Surrogate-model predictions for materials that may not exist (not calculations).

ML-DFT-r2SCAN gives CaCuGe (P-6m2) a net magnetic moment μ of 0.000 μB/atom.
ML-DFT-r2SCAN predicts that tetragonal Y₂Pd₃PtSi₄ (#115) has a hyperbolic bandwidth of 0.000 eV.
ML-r2SCAN+rVV10 shifted to the HSE06 gap predicts that monoclinic UMnTeWO₈ (#12) has an index of refraction n for 589 nm light of 2.30.
ML-DFT-r2SCAN gives rhombohedral Hf₁₅Zr₅Ga₆Au₄ (#160) a bare conduction-electron plasma energy E_p of 2.07 eV.